Crystal; Functional; Remark; VBO (first layer − the second layer) [eV]
InGaSb (In content 68.75%)–In0.1875Ga0.8125As0.125Sb0.875 heterointerface on GaAs0.1875Sb0.8125(001); ML-HSE06+SOC; this method failed a lab check; 0.25
In0.4375Ga0.5625As0.875P0.125–InGaAs (In content 37.5%) heterointerface on GaSb(001); ML-HSE06+SOC; this method failed a lab check; -0.05
Cd0.375Mg0.625S0.0625Te0.9375–ZnCdTe (Zn content 25%) heterointerface on CdTe(001); ML-HSE06+SOC; this method failed a lab check; -0.43
ZnCdS (Zn content 43.75%)–ZnSe heterointerface on GaAs(110); ML-HSE06+SOC; this method failed a lab check; -0.59